ML-r2SCAN+rVV10 with HSE06 band edges predicts that the cubic Rb3AuO(110)/tetragonal Si3Ge(210) [diamond structure (310)] heterojunction has a valence offset (film less substrate) of -0.5 eV. ML-r2SCAN+rVV10 with HSE06 band edges gives I-42d AgInS2(110) on Fd-3m Si(110) a valence offset (film less substrate) of -0.9 eV. ML-r2SCAN+rVV10 with HSE06 band edges gives the cubic CaF2(110)/orthorhombic MgB4(001) heterojunction a valence offset (film less substrate) of -6.5 eV. ML-r2SCAN+rVV10 with HSE06 band edges predicts that the zircon-type CaCrO4(100)/trigonal CaZn2P2(0001) heterojunction has a valence offset (film less substrate) of -3.4 eV. ML-r2SCAN+rVV10 with HSE06 band edges predicts that the cubic CaO(100)/tetragonal HgCdTe2(001) [zincblende (100)] heterojunction has a valence offset (film less substrate) of -1.3 eV. ML-r2SCAN+rVV10 with HSE06 band edges gives the tetragonal Ba2ZrO4(001)/cubic ZrO2(111) heterojunction a valence offset (film less substrate) of 1.1 eV. ML-r2SCAN+rVV10 with HSE06 band edges predicts that R3m Sb2TeSe2(0001) on P63/mmc MoTe2(0001) has a valence offset (film less substrate) of 0.1 eV. ML-r2SCAN+rVV10 with HSE06 band edges gives P21/c LaVO4(001) on I-42d CuInSe2(110) a valence offset (film less substrate) of -3.6 eV. ML-r2SCAN+rVV10 with HSE06 band edges gives the cubic GeTe(100)/orthorhombic Rb2S3(010) heterojunction a valence offset (film less substrate) of 1.2 eV. ML-r2SCAN+rVV10 with HSE06 band edges gives the rhombohedral Fe2O3(0001)/hexagonal BN(0001) heterojunction a valence offset (film less substrate) of 1.0 eV. ML-r2SCAN+rVV10 with HSE06 band edges gives P-4m2 InGaSb2(100) [zincblende (110)] on P2/c YTaO4(11-1) a valence offset (film less substrate) of 4.0 eV. ML-r2SCAN+rVV10 with HSE06 band edges gives the trirutile ZnSb2O6(100)/zinc-blende BeTe(110) heterojunction a valence offset (film less substrate) of -3.0 eV. ML-r2SCAN+rVV10 with HSE06 band edges gives P63mc CdBr2(0001) [4H polytype] on F-43m BAs(110) a valence offset (film less substrate) of -2.5 eV. ML-r2SCAN+rVV10 with HSE06 band edges gives the rhombohedral KSmS2(10-14)/monoclinic As2Se3(010) heterojunction (remark: 4f levels left out) a valence offset (film less substrate) of -0.1 eV. ML-r2SCAN+rVV10 with HSE06 band edges gives R-3m Sr2NBr(10-14) on Fm-3m RbBr(110), fit 2 a valence offset (film less substrate) of 2.9 eV. ML-r2SCAN+rVV10 with HSE06 band edges gives the orthorhombic LaAsTe(101)/cubic SnF3(100) heterojunction a valence offset (film less substrate) of 3.1 eV. ML-r2SCAN+rVV10 with HSE06 band edges gives the tetragonal AlInAs2(100) [zincblende (110)]/hexagonal WS2(0001) heterojunction a valence offset (film less substrate) of 0.1 eV. ML-r2SCAN+rVV10 with HSE06 band edges gives F-43m InAs(110) on Fd-3m Ca2Ta2O7(110) a valence offset (film less substrate) of 1.7 eV. ML-r2SCAN+rVV10 with HSE06 band edges gives Pn-3m SiC2N4(110) on F-43m CdS(110) a valence offset (film less substrate) of -0.7 eV. ML-r2SCAN+rVV10 with HSE06 band edges predicts that P21/c LaVO4(001) on Pnnm RuSb2(010) has a valence offset (film less substrate) of -3.5 eV. ML-r2SCAN+rVV10 with HSE06 band edges gives Fmmm Cs2P3(001) on R-3m RbNdS2(0001) (remark: 4f levels left out) a valence offset (film less substrate) of 1.9 eV. ML-r2SCAN+rVV10 with HSE06 band edges gives the tetragonal InPS4(100)/tetragonal SnO2(110) heterojunction, lattice match 2 a valence offset (film less substrate) of 1.6 eV. ML-r2SCAN+rVV10 with HSE06 band edges gives the cubic CsHgF3(100)/tetragonal AgInS2(110) heterojunction a valence offset (film less substrate) of -1.3 eV. ML-r2SCAN+rVV10 with HSE06 band edges gives the monoclinic LaTaO4(100)/tetragonal CdZnTe2(100) [zincblende (110)] heterojunction a valence offset (film less substrate) of -2.8 eV.